Machine-learning estimates, not calculations

According to ML-estimated r2SCAN+rVV10, Pnnm ruthenium diantimonide (101) grown on Fm-3m calcium oxide (100) has a work of separation W_sep of 0.73 J/m2.
At the ML-estimated r2SCAN+rVV10 level, Pm-3m TmMg(110) grown on Fm-3m aluminum(110) shows a work of separation W_sep of 2.25 J/m2.
According to ML-estimated r2SCAN+rVV10, Fd-3m YNi2(110) grown on P-62m Pt2Ge(10-10) has a work of separation W_sep of 3.88 J/m2.
At the ML-estimated r2SCAN+rVV10 level, P63/mmc Nb4AlC3(0001) grown on P-3m1 CaMg2As2(0001) (remark: this method failed a lab check: work of separation) shows a work of separation W_sep of 1.82 J/m2.
According to ML-estimated r2SCAN+rVV10, P4/nmm Ta2Se(001) grown on I-42d silica(110) (remark: this method failed a lab check: work of separation) has a work of separation W_sep of 0.64 J/m2.
According to ML-estimated r2SCAN+rVV10, Pm-3n Nb3Au(100) grown on P4/nmm calcium hydride chloride (001) (remark: this method failed a lab check: work of separation) has a work of separation W_sep of 0.56 J/m2.
At the ML-estimated r2SCAN+rVV10 level, Pm-3m YbHg(110) grown on Fd-3m bismuth stannate (110) (remark: this method failed a lab check: work of separation) shows a work of separation W_sep of 2.36 J/m2.
According to ML-estimated r2SCAN+rVV10, Fddd TiSi2(001) on Pnnm CrB4(001) has a work of separation W_sep of 3.72 J/m2.